Machine-learning estimates for possibly hypothetical materials:

- SrMgNb6V3O20 (P1), (110) surface: ML-r²SCAN+U+rVV10 surface energy 1.3 J m⁻²
- (100)-oriented Li4Ag2BiSb surface (P-4m2): ML-r²SCAN+rVV10 surface energy 0.6 J m⁻²
- (001)-oriented BaHf2 surface (Pm): ML-r²SCAN+rVV10 surface energy 0.3 J m⁻²
- Na2Ba3Ca5In6N12 (R-3m), (01-12) surface: ML-r2SCAN meta-GGA surface energy 0.8 J m⁻²